Predictions of a model fitted to DFT for possibly hypothetical materials (not first-principles results).

When InCu2Sn3Se2 (space group P3m1) is calculated with ML-r2SCAN+rVV10, the average sound velocity is 1.89 km s⁻¹.
When MnAuRa (space group F-43m) is calculated with ML-r2SCAN, the average sound velocity is 1.41 km s⁻¹.
When V2AuSi2 (space group C2/m) is calculated with ML-r2SCAN, the average sound velocity is 3.31 km s⁻¹.
We ran ML-r2SCAN on Pu6Cu18BiP9 (space group R-3m) and found that its average sound velocity is 2.53 km s⁻¹.
We ran ML-r2SCAN+rVV10 on NaBiTeSe (space group F-43m) and found that its average sound velocity is 2.07 km s⁻¹.
When Y6Ga4Rh2Au3 (space group R-3m) is calculated with ML-r2SCAN+rVV10, the average sound velocity is 2.43 km s⁻¹.
We ran ML-r2SCAN on Sc2Rh2Cu (space group P-3m1) and found that its average sound velocity is 2.53 km s⁻¹.
We ran ML-r2SCAN on Ba2PdAu2 (space group C2/m) and found that its average sound velocity is 1.55 km s⁻¹.